compound & symmetry & system & method & remark & result \\
\hline
Hf0.8Sc0.2O1.16N0.5/Ga2AsSb interface & - & - & ML-r2SCAN with hybrid band edges & a learned potential made the glass; this method failed a lab check & conduction band discontinuity (barrier for electrons) 1.91 eV \\
HoYPd2Al2 & P-3m1, trigonal & - & ML-DFT-r2SCAN & - & incompressibility 93 GPa \\
YRhZn4 & F-43m, cubic & Y vacancy migration, ion charge: 1, path: the easiest & ML-r2SCAN+rVV10 on a learned potential's paths & - & E_m 1.93 eV \\
Rb2KScBr6 & P21/c, monoclinic & - & ML-r2SCAN+rVV10 & - & predicted E_gap 3.89 eV \\
LaY0.5Al0.5O3–PbTi0.5Sn0.5O3 heterointerface (substrate: La0.5Bi0.5ScO3(001)) & - & - & an ML model of a dielectric-dependent hybrid + SOC & this method failed a lab check & valence band offset (first layer relative to the second layer) -0.86 eV \\
glassy zirconium niobium zinc oxide (Zr0.51Nb0.37Zn0.12O2.065) & - & - & ML-DFT-r2SCAN & a learned potential made the glass & dielectric constant κ (static) 23.1 \\
ordered LiIn0.5Ga0.5O2 & P1, triclinic & - & ML-DFT-HSE06 & - & electronic part of the relative permittivity (ε_el) 3.23 \\
CdCN2 (01-12) [R-3m]/AgInO2 (11-20) [R-3m] & - & - & ML-r2SCAN+rVV10 with HSE06 band edges & - & valence band offset (film relative to the substrate) 0.18 eV \\
ZrO2 (100) [P42/nmc]/RbYS2 (10-14) [R-3m], lattice match 2 & - & - & ML-r2SCAN+rVV10 with HSE06 band edges & - & valence band offset (film relative to the substrate) -1.90 eV \\
melt-quenched amorphous In-Ag-Ge (25 at.% Ag and 19 at.% Ge, balance In) & - & - & ML-r2SCAN+rVV10 & a learned potential made the glass & mass density 7.08 g cm⁻³ \\
Sr2CaPt2 & Immm, orthorhombic & - & ML-r2SCAN, quasi-harmonic to first order & - & r2SCAN-calculated average linear thermal expansivity at T = 300 K 14.2 ppm/K \\
LaGd2N3 & Fm-3m, cubic & - & ML-DFT-r2SCAN & - & average LTC at 300 K excluding isotope scattering, from r2SCAN Boltzmann transport calculations 5.6 W/(m K) \\